amorphous Zn36Si29Sn18Mg17 oxide by ML-r2SCAN+rVV10 (remark: a learned potential made the glass) → Young's modulus 98 GPa
Fm-3m BaF2(111) on Cmc21 Ca3Ti2O7(100) by ML-r2SCAN+rVV10 with HSE06 band edges → valence offset (film less substrate) -3.39 eV
a-Zn–In–Al–O (16.5 at.% Zn, 16 at.% In, 10.8 at.% Al and 56.7 at.% O) by ML-r²SCAN (remark: a learned potential made the glass) → static dielectric constant 12.9
InCoRbF6 (C2/c), at 300 K by ML-r2SCAN+U → isotopically pure lattice thermal conductivity 1.22 W/(m K)